Rough figures, taken from calculations and perturbed at random.

This section concerns a complex of a carbon-on-sulfur substitution and a titanium-on-molybdenum substitution in 2H-MoS2, whose binding energy (positive if they attract) (C_S(0) + Ti_Mo(-2) → C_S–Ti_Mo(-2)) in approximate HSE is -0.3 eV.
Property: binding energy (positive if they attract) (v_O(-1) + H_i(-1) → v_O–H_i(-2)); system: a vacancy of O next to interstitial H in cubic Y2O3 (Ia-3); approximate r²SCAN value: about -0.1 eV.
Estimated binding energy (positive if they attract) (Si_C(0) + v_C(-2) → Si_C–v_C(-2)) for a silicon-vacancy complex in diamond (C) (approximate HSE): about 8.49 eV.
Q: What is the approximate HSE binding energy (positive if they attract) (Fermi level at the host's own trapped hole's level) for a complex of a beryllium-on-gallium substitution and a zinc-on-gallium substitution in β-Ga2O3 (remark: the host may rearrange around Be_Ga–Zn_Ga(+2))? A: about 0.72 eV.
